crystal & space group & functional & remark & highest-frequency Γ mode without LO–TO splitting [cm-1] \\
\hline
CaAsOF5 & P1, No. 1 & ML-r2SCAN & without LO-TO splitting & 877 \\
NaPa3O8 & Pm-3m, No. 221 & ML-HSE06 & without LO-TO splitting & 630 \\
Mg4CN4 & P-1, No. 2 & ML-r2SCAN & without LO-TO splitting & 1985 \\
Tl2Au2C2Se6 & I-4, No. 82 & ML-r²SCAN+rVV10 & without LO-TO splitting & 895 \\